A fitted model's guesses for known or invented materials:

ML-r²SCAN+rVV10 gives S14H12BrCoLi11 (No. 4) a minimum lattice thermal conductivity of 0.790 W/(m K).
ML-r2SCAN meta-GGA predicts that SrMn3O6 (No. 9) has a volume of 12.0 Å³/atom.
ML-r²SCAN+rVV10 gives N14H18O10S2 (No. 2) a predicted gap slope with log volume of 0.04 eV.
ML-r2SCAN meta-GGA gives Y8Mn3Al2Si6Mo5C5 (No. 156) a Young's modulus of 189 GPa.
ML-r²SCAN+rVV10 gives Ge4HfS6 (No. 9) a longitudinal sound speed of 3.11 km/s.
ML-r2SCAN meta-GGA predicts that Ag2Zn8Al (C2/m) has a width of hyperbolic range of 0.000 eV.
ML-r2SCAN meta-GGA predicts that MgBe2Ti4N6 (No. 156) has a unscreened plasma energy of free electrons of 3.46 eV.
ML-r²SCAN+U gives Cu2ZnNiO5 (No. 2) a largest atomic moment of 1.57 μB.